{"formula": "ZnAl2TiN4", "sg": "Pc", "case": "Nb on Ti's site", "xc": "an ML model of the study of a defect (r2SCAN, against HSE06's band edges)", "remark": "further charges may be stable", "defect's formation energy in mid-gap, under the growth that favours it [eV]": 0.59}
{"formula": "AgVO3·H2O", "sg": "Pnma", "case": "substitutional bromine impurity at the oxygen site, in the growth limit that most favours this defect", "xc": "ML-r2SCAN+rVV10 with HSE06 band edges", "remark": "further charges may be stable", "formation energy with Fermi level in mid gap [eV]": 1.07}
{"formula": "Ba2O3Sr", "sg": "Immm", "case": "substitutional silver impurity at the barium site, in the growth limit that most favours this defect", "xc": "ML-r2SCAN with HSE06 band edges", "remark": "further charges may be stable", "formation energy with Fermi level in mid gap [eV]": 0.52}
{"formula": "LuY3O6", "sg": "C2", "case": "interstitial K, in the growth that favours it most", "xc": "ML-r2SCAN with HSE06 band edges", "remark": "further charges may be stable", "formation energy with Fermi level in mid gap [eV]": 2.08}
{"formula": "Ag5F8La", "sg": "I-4m2", "case": "substitutional barium impurity at the lanthanum site", "xc": "an ML model of the study of a defect (r2SCAN, against HSE06's band edges)", "remark": "further charges may be stable", "defect's formation energy in mid-gap, under the growth that favours it [eV]": 0.24}
{"formula": "Ge5Mg9", "sg": "P63/m", "case": "magnesium antisite on the germanium site, in the growth limit that most favours this defect", "xc": "ML-r2SCAN with HSE06 band edges", "remark": "further charges may be stable", "formation energy with Fermi level in mid gap [eV]": 1.65}
{"formula": "CdMg2S2Se", "sg": "Cm", "case": "magnesium antisite on the cadmium site, in the growth limit that most favours this defect", "xc": "ML-r2SCAN+rVV10 with HSE06 band edges", "remark": "further charges may be stable", "formation energy with Fermi level in mid gap [eV]": -0.03}
{"formula": "stannite-type Ag2S4SnZn", "case": "tin vacancy defect, in the growth limit that most favours this defect", "xc": "ML-r2SCAN with HSE06 band edges", "remark": "further charges may be stable", "formation energy with Fermi level in mid gap [eV]": 2.69}